{"formula": "GaSb/CdSe0.5625S0.4375 heterojunction, pseudomorphic on InAs(001)", "xc": "ML-HSE06 + SOC", "remark": "this method failed a lab check", "band offset CBM(CdS0.4375Se0.5625) − CBM(GaSb) [eV]": -0.6}
{"formula": "Te2C", "sg": "#164", "xc": "ML-r2SCAN+rVV10", "bulk modulus B0 [GPa]": 35}
{"formula": "MnNd4OS6", "sg": "#186", "xc": "ML-r2SCAN and PBEsol+U", "electronic dielectric constant": 7.7}
{"formula": "Cu2CsBr3", "sg": "#58", "xc": "ML-HSE06", "electronic dielectric constant": 3.5}
{"formula": "CrAuAg2Se4 (1 1 0)", "sg": "#55", "xc": "ML-r²SCAN", "surface energy γ [J/m^2]": 0.3}
{"formula": "V (110)/CaWO4 (001) (scheelite structure) stack", "xc": "ML-r2SCAN+rVV10", "remark": "this method failed a lab check", "work of separation [J/m^2]": 2.3}
{"formula": "B11H13N2O5PZn", "sg": "#4", "xc": "ML-r2SCAN+rVV10", "bulk modulus B0 [GPa]": 15}
{"formula": "film of Zn (0001) on ZnAl2Te4 (100)", "xc": "ML-r2SCAN+rVV10 with HSE06 band edges", "remark": "this method failed a lab check", "Schottky barrier height for electrons [eV]": 0.8}
{"formula": "Zn (0001)/Ga2O3 (0001) (corundum structure) stack", "xc": "ML-r2SCAN+rVV10", "remark": "this method failed a lab check", "work of separation [J/m^2]": 0.9}
{"formula": "AlP0.0625As0.9375/ZnTe0.625Se0.375 heterojunction, pseudomorphic on In0.1875Al0.8125As(001)", "xc": "ML-HSE06 + SOC", "remark": "this method failed a lab check", "band offset VBM(AlAs0.9375P0.0625) − VBM(ZnSe0.375Te0.625) [eV]": -0.4}
{"formula": "Ni (111)/LaScO3 (100) (orthorhombic perovskite structure) stack", "xc": "ML-r2SCAN+rVV10 with HSE06 band edges", "Schottky barrier height for electrons [eV]": 2.4}
{"formula": "film of BaMg2Sb2 (0001) on GeS2 (001)", "xc": "ML-r2SCAN+rVV10", "remark": "this method failed a lab check", "work of separation [J/m^2]": 0.3}
{"formula": "CuZn3Sr5O7 (1 0 1)", "sg": "#62", "xc": "ML-RPBE", "OOH adsorption energy (RPBE) [eV]": 2.3}
{"formula": "Y3As2Se (1 3 1)", "sg": "#12", "xc": "ML-r²SCAN", "surface energy γ [J/m^2]": 0.7}
{"formula": "In0.1875Ga0.8125As0.1875Sb0.8125/Ga0.375In0.625Sb heterojunction, pseudomorphic on AlAs0.25Sb0.75(001)", "xc": "ML-HSE06 + SOC", "remark": "this method failed a lab check", "band offset CBM(In0.625Ga0.375Sb) − CBM(In0.1875Ga0.8125As0.1875Sb0.8125) [eV]": 0.1}
{"formula": "Mg10Te13", "sg": "#146", "xc": "ML-r2SCAN+rVV10", "ΔEf [eV per atom]": -0.8}
{"formula": "lithium triniobate", "sg": "#14", "case": "temp. 300 K", "xc": "ML-r²SCAN", "monoisotopic lattice thermal conductivity [W/(m·K)]": 2.6}
{"formula": "ZrOS", "sg": "P213", "case": "N on O's site", "xc": "ML-r2SCAN with HSE06 band edges", "remark": "further charges may be stable", "donor level (+1/0) above Ev [eV]": 0.7}
{"formula": "zirconium", "sg": "#191", "case": "dilute solid solution of tellurium", "xc": "ML-r²SCAN", "impurity solution energy relative to its pure element [eV]": -1.2}
{"formula": "Ag5Pd6As", "sg": "#71", "xc": "ML-r²SCAN", "predicted band gap [eV]": 0.0}
{"formula": "ReNa2K3O6", "sg": "#12", "xc": "ML-r²SCAN", "effective mass (holes) [m_0]": 8}
{"formula": "ThSn", "sg": "Fm-3m", "case": "(100) surface", "xc": "ML-r²SCAN", "vacuum work function [eV]": 4.0}
{"formula": "Zr7Ni4", "sg": "Imma", "xc": "ML-PBEsol", "electron-phonon resistivity at 300 K [micro-ohm cm]": 189}
{"formula": "Sr3SbP", "sg": "P63/mmc", "case": "Se on Sb's site, in the growth that favours it most", "xc": "ML-r2SCAN+rVV10 with HSE06 band edges", "remark": "further charges may be stable", "formation energy ΔEf with the Fermi level at the center of the bandgap [eV]": 0.6}
{"formula": "CaTi5N4", "sg": "#13", "xc": "ML-PBEsol", "predicted band gap [eV]": 0.0}
{"formula": "IrCsO4", "sg": "#88", "xc": "ML-r²SCAN", "low-frequency dielectric constant": 7}
{"formula": "film of Hf (0001) on La2Sn2O7 (100)", "xc": "ML-r2SCAN+rVV10 with HSE06 band edges", "remark": "this method failed a lab check", "Schottky barrier height for electrons [eV]": 0.2}
{"formula": "GaZn3Rh4", "sg": "#123", "xc": "ML-r²SCAN", "predicted band gap [eV]": 0.0}
{"formula": "amorphous SiO2/HfO2 stack with an oxide layer whose cations are 75% aluminum and 25% tin", "xc": "ML-r²SCAN", "remark": "a learned potential made the glass; this method failed a lab check; the HfO2 is largely crystalline", "ΔVth [V]": 0.09}
{"formula": "In2NiSc (0 0 1)", "sg": "#139", "xc": "ML-r²SCAN", "vacuum work function [eV]": 4.2}
{"formula": "ordered MgTe0.5Se0.5", "sg": "#122", "case": "point defect Pt_Se", "xc": "ML-r2SCAN+rVV10 with HSE06 band edges", "remark": "further charges may be stable", "acceptor level (0/-1) above Ev [eV]": 1.8}
{"formula": "ZrSiTe/1L-WS2 contact", "xc": "ML-r2SCAN+rVV10 with HSE06 band edges", "remark": "this method failed a lab check", "Schottky barrier height for electrons [eV]": 1.1}